BaSr2Ca3Sc6O15 in C2221; ML-r²SCAN and r²SCAN+rVV10; electronic permittivity 4.09
Pm-3m YMg(110) on Pnma ScAlO3(001); ML-r²SCAN+rVV10 with HSE06 band edges (remark: this method failed a lab check); electron barrier 2.01 eV
amorphous silicon lanthanum magnesium titanium oxide (La/(Si+La+Mg+Ti) = 0.26, Mg/(Si+La+Mg+Ti) = 0.13, Ti/(Si+La+Mg+Ti) = 0.11); ML-hybrid DFT (HSE06) (remark: a learned potential made the glass); predicted gap with tail states 4.88 eV
NaKTeBr6 in P312, #149; ML-r²SCAN+rVV10; predicted band gap 2.78 eV
C2H7N7 in Pnma; ML-r²SCAN and r²SCAN+rVV10; static permittivity 3.91
rhombohedral Sb2Te3(0001)/cubic ScAuSn(110) heterointerface; ML-r²SCAN+rVV10 with HSE06 band edges; valence offset (film less substrate) -0.47 eV
Ta3Al3BH3Pt6 in Fm-3m, #225; ML-DFT (r2SCAN); energy of formation -0.60 eV per atom
UNa2O4 in P2/m, #10, interstitial uranium (U_{i}) diffusion, ion charge: 2, path: the easiest; ML-r²SCAN on a learned potential's paths; migration barrier 1.73 eV
LaN in Fm-3m, (100) surface; ML-DFT (r2SCAN); ionization potential 2.80 eV
In2ThP2 in P-3m1, #164; ML-DFT (r2SCAN) (remark: without LO-TO splitting); top optical phonon 289 cm⁻¹
amorphous lanthanum hafnium titanium tantalum oxide (Hf/(La+Hf+Ti+Ta) = 0.25, Ti/(La+Hf+Ti+Ta) = 0.17, Ta/(La+Hf+Ti+Ta) = 0.15); ML-r²SCAN+rVV10 (remark: a learned potential made the glass); formation energy -3.61 eV/atom
Pm-3m NiAl(110) on Pca21 CoAsS(010); ML-r²SCAN+rVV10 with HSE06 band edges (remark: this method failed a lab check); electron barrier 0.73 eV
Ag2MnCs2Br6 in Cm, #8; ML-DFT (r2SCAN); energy of formation -1.25 eV per atom
face-centered cubic Mg, dilute-limit Cu incorporation; ML-DFT (r2SCAN); heat of solution from its element 0.32 eV
Cr2B9P13 in P3m1; ML-DFT (r2SCAN); energy of formation -0.32 eV per atom
amorphous Ni-W-N (23 at.% W and 12 at.% N, balance Ni); ML-DFT (r2SCAN) (remark: a learned potential made the glass); formation energy 0.08 eV/atom
Y8P3Te3Se in R-3m, #166; ML-r²SCAN+rVV10; plasma frequency 2.47 eV
V2ThCaO8 in C2/c, #15; ML-r²SCAN+U; energy of formation -3.14 eV per atom
PtRh3Sr2Ge4 in P-4m2, #115; ML-DFT (r2SCAN); shear modulus 34.8 GPa
SnAu2SrSe4 in I222, #23, Ac_{Sr} defect, growth conditions most conducive to defect formation; ML-r²SCAN+rVV10 with HSE06 band edges (remark: further charges may be stable); formation energy with Fermi level in mid gap 0.82 eV
C16H15N3S2 in P-1, #2; ML-DFT (r2SCAN); electronic permittivity by r2SCAN 3.22
AuIn3Cr5AlS14 in C2/m, #12; ML-r²SCAN, quasi-harmonic to first order; mean linear thermal expansion at 300 K by r2SCAN 8.4 10⁻⁶/K
Mn7TiZr2Li4O18 in Cmc21, #36, neutral V_{O} defect, under oxygen-rich conditions; ML-hybrid DFT (HSE06); defect formation energy 3.20 eV
amorphous Si70Hf30 oxynitride with 50% N; ML-r²SCAN+rVV10 (remark: a learned potential made the glass); density 4.99 g/cm³